Estimates, from a fitted model

Columns: ML-estimated atomic volume [Å^3]; ML-estimated enthalpy of formation from the elements [eV/at.]; ML-estimated polycrystalline Young's modulus [GPa]; ML-estimated bulk modulus [GPa]
Ag7C5Br2N2ClO is 18.6 0.06 23.7 33.1
Cr0.9Pr0.1Co2S2 is 14.0 -0.62 158 116
Li3HgBr5 is 25 -1.39 20.8 19.3
H12ZnC6S3Cl2 is 12.2 -0.21 14.1 11.2
SrErAl2BS7 is 21 -1.56 62 46.5
Rb4Li5B3O9 is 13.4 -2.37 51 42.6
AgNd2CuS4 is 21 -1.57 83 70
Ba2CoAlO5 is 15.0 -2.71 117 98